| Compound | Space group | Case | Functional | Remark | Result |
|---|---|---|---|---|---|
| Ag<sub>2</sub>AuSb<sub>4</sub> | R-3m, rhombohedral | (01-12) surface plane | ML-DFT (r2SCAN) | - | work function 4.5 eV |
| Cd2Zn2TeSe3 | C2 | Sb on Te's site | an ML model of the study of a defect (r2SCAN+rVV10, against HSE06's band edges) | further charges may be stable | defect's formation energy in mid-gap, under the growth that favours it 0.9 eV |